Estimates for ideal, clean interfaces

{"formula": "Na3P (10-10) [P63/mmc] deposited on Cr2O3 (0001) [R-3c]", "xc": "surrogate r²SCAN+rVV10", "ideal work of separation [J m-2]": 2.22}
{"formula": "Cu (111) [Fm-3m] deposited on NdGa2 (10-12) [P6/mmm]", "xc": "surrogate r²SCAN+rVV10", "ideal work of separation [J m-2]": 2.4}
{"formula": "I4/mmm NbGa3(101) on Pm-3m Sc3InN(110)", "xc": "surrogate r²SCAN+rVV10", "ideal work of separation [J m-2]": 2.68}
{"formula": "GeO2 (101) [P42/mnm] deposited on Ba2TiSi2O8 (100) [P4bm]", "xc": "surrogate r²SCAN+rVV10", "ideal work of separation [J m-2]": 1.12}
{"formula": "Sb (0001) [R-3m] deposited on NbC (100) [Fm-3m]", "xc": "surrogate r²SCAN+rVV10", "ideal work of separation [J m-2]": 0.69}
{"formula": "TiAl3 (001) [I4/mmm] deposited on MgTe (11-20) [P63mc]", "xc": "surrogate r²SCAN+rVV10", "remark": "this method failed a lab check: work of separation", "ideal work of separation [J m-2]": 1.21}
{"formula": "In (101) deposited on Sn-terminated Ti2SnC (0001) (211 MAX type)", "xc": "surrogate r²SCAN+rVV10", "remark": "this method has passed no lab check, and failed one on pairs that react", "ideal work of separation [J m-2]": 1.36}
{"formula": "Bi (01-12) [R-3m] deposited on Co2Si (100) [Pnma]", "xc": "surrogate r²SCAN+rVV10", "ideal work of separation [J m-2]": 2.56}
{"formula": "Fd-3m NdPt2(100) on Pm-3m TbHg(100)", "xc": "surrogate r²SCAN+rVV10", "ideal work of separation [J m-2]": 3.75}
{"formula": "P63/mmc GaS(0001) on P63/mmc Na3Sb(0001)", "xc": "surrogate r²SCAN+rVV10", "ideal work of separation [J m-2]": 0.35}
{"formula": "Na3As (0001) [P63/mmc] deposited on CdS (0001)B [P63mc]", "xc": "surrogate r²SCAN+rVV10", "ideal work of separation [J m-2]": 1.2}
{"formula": "InTe (100) [Fm-3m] deposited on ZrSi (111) [Cmcm]", "xc": "surrogate r²SCAN+rVV10", "ideal work of separation [J m-2]": 1.11}
{"formula": "P63/mmc Dy(10-11) on Pm-3m LiTl(100)", "xc": "surrogate r²SCAN+rVV10", "ideal work of separation [J m-2]": 2.14}
{"formula": "TbMg (100) [Pm-3m] deposited on YH2 (111) [Fm-3m]", "xc": "surrogate r²SCAN+rVV10", "ideal work of separation [J m-2]": 1.69}
{"formula": "Pd3Sn (111) [Pm-3m] deposited on MoP (0001) [P-6m2]", "xc": "surrogate r²SCAN+rVV10", "ideal work of separation [J m-2]": 3.91}
{"formula": "CoGa (110) [Pm-3m] deposited on BaO (100) [Fm-3m]", "xc": "surrogate r²SCAN+rVV10", "remark": "this method failed a lab check: work of separation", "ideal work of separation [J m-2]": 0.65}
{"formula": "AlB2 (0001) [P6/mmm] deposited on ScTaO4 (110) [P2/c]", "xc": "surrogate r²SCAN+rVV10", "remark": "this method failed a lab check: work of separation", "ideal work of separation [J m-2]": 1.03}
{"formula": "AuSn (0001) [P63/mmc] deposited on AgScSe2 (0001) [P-3m1]", "xc": "surrogate r²SCAN+rVV10", "remark": "this method failed a lab check: work of separation", "ideal work of separation [J m-2]": 1.17}
{"formula": "TaSb2 (20-1) [C2/m] deposited on PbS (110) [Fm-3m]", "xc": "surrogate r²SCAN+rVV10", "remark": "this method failed a lab check: work of separation", "ideal work of separation [J m-2]": 0.57}
{"formula": "Pt2Ge3 (100) [Pnma] deposited on CsAgO (110) [I4/m]", "xc": "surrogate r²SCAN+rVV10", "remark": "this method failed a lab check: work of separation", "ideal work of separation [J m-2]": 0.76}
{"formula": "NiMnSb (100) [F-43m] deposited on CoAl (110) [Pm-3m]", "xc": "surrogate r²SCAN+rVV10", "ideal work of separation [J m-2]": 3.56}
{"formula": "HoRh (110) [Pm-3m] deposited on PmPo (100) [Fm-3m]", "xc": "surrogate r²SCAN+rVV10", "ideal work of separation [J m-2]": 1.79}
{"formula": "LaSn3 (111) [Pm-3m] deposited on Nb3Te (111) [Pm-3n]", "xc": "surrogate r²SCAN+rVV10", "ideal work of separation [J m-2]": 2.56}
{"formula": "R-3m Sr3P2O8(0001) on I4/mmm K2HgO2(001)", "xc": "surrogate r²SCAN+rVV10", "ideal work of separation [J m-2]": 0.6}